To the reader: each result here is what a machine-learned model estimates the named functional would give, not a calculation or measurement. Some random noise has been added.

We report the surrogate HSE06 binding energy for one Cr atom in an interstitial position in the first coordination shell of Ti at an interstitial site in cubic BN (remark: all defects neutral) as 4.40 eV.
With the surrogate HSE06 functional, the defect-pair binding energy for the Sc-on-Al substitution as a nearest neighbour of an interstitial Pt atom in rhombohedral LaAlO3 (remark: all defects neutral) works out to 0.9 eV.
Note that the surrogate HSE06 pair binding energy (energy of the isolated neutral defects minus that of the neutral pair) for CaF2 (Fm-3m) with interstitial B sitting right next to substitutional Bi on the F site is 5.7 eV.
We report the surrogate HSE06 neutral-pair binding energy for a single Sb atom replacing Si directly beside the Li interstitial in α-quartz SiO2 as 1.37 eV.
